Machine-learning estimates, not calculations

ThTe(110) (Pm-3m)/Ti2C(110) (Fd-3m) was studied in estimated r2SCAN+rVV10, where its interface separation energy equals 2.5 J/m^2.

Within estimated r2SCAN+rVV10, Pm-3m YMg(110) on P6222 NbSi2(10-10) is found to have an interface separation energy of 3 J/m^2.

Ag(100) (Fm-3m)/NbPd3(112) (I4/mmm) was studied in estimated r2SCAN+rVV10, where its interface separation energy equals 2.8 J/m^2.

Cu2SnTe3(101) (Imm2)/GaS(0001) (P63/mmc) was studied in estimated r2SCAN+rVV10 (remark: this method failed a lab check: work of separation), where its interface separation energy equals 0.3 J/m^2.

TiGa3(001) (I4/mmm)/Nd(0001) (P63/mmc) was studied in estimated r2SCAN+rVV10, where its interface separation energy equals 2.7 J/m^2.

CaO2(001) (I4/mmm)/MgH2(101) (P42/mnm) was studied in estimated r2SCAN+rVV10, where its interface separation energy equals 0.4 J/m^2.

NiB(010) (Cmcm)/YPd3(111) (Pm-3m) was studied in estimated r2SCAN+rVV10, where its interface separation energy equals 2.9 J/m^2.

Within estimated r2SCAN+rVV10, LiZn(100) (Fd-3m)/Ca4Al6O13(100) (I-43m) (remark: this method failed a lab check: work of separation) is found to have an interface separation energy of 1.2 J/m^2.

Fe3Al(100) (Fm-3m)/CrSb(10-10) (P63/mmc) was studied in estimated r2SCAN+rVV10, where its interface separation energy equals 3.2 J/m^2.

Within estimated r2SCAN+rVV10, BaAgP(10-10) (P63/mmc)/GaSe(0001) (P-6m2) is found to have an interface separation energy of 0.3 J/m^2.

Within estimated r2SCAN+rVV10, Pt(100) (Fm-3m)/KInTe2(110) (I4/mcm) (remark: this method failed a lab check: work of separation) is found to have an interface separation energy of 2.3 J/m^2.

ScAl3(100) (Pm-3m)/SrO(100) (Fm-3m) was studied in estimated r2SCAN+rVV10 (remark: this method failed a lab check: work of separation), where its interface separation energy equals 0.9 J/m^2.